These calculated values have been blurred a little, so none is exact

crystal, space group, system, theory, remark, result
alpha-Al2O3, -, Hf-for-Al substitution complexed with a La-for-Al substitution (Hf_Al–La_Al), approximate hybrid DFT (HSE06), some electrons of Hf_Al–La_Al(-2) may be the host's own; the host may rearrange around Hf_Al–La_Al(-2), (-1/-2) defect level above the top of the valence band 7.57 eV
monoclinic HfO2, "P21/c, no. 14", Ba-for-Hf substitution complexed with a F-for-O substitution (Ba_Hf–F_O), approximate hybrid DFT (HSE06), -, (-1/-3) defect level above the top of the valence band 5.76 eV
zircon-type HfSiO4, -, Si-on-Hf antisite complexed with H in an interstitial position (Si_Hf–H_i), approximate hybrid DFT (HSE06), -, (+1/-1) defect level above the top of the valence band 4.16 eV
wurtzite AlN, P63mc, B on Al's site next to interstitial N, approximate hybrid DFT (HSE06), the host may rearrange around B_Al–N_i(-3); B_Al–N_i(-3) may not be converged, (-1/-3) defect level above the top of the valence band 5.17 eV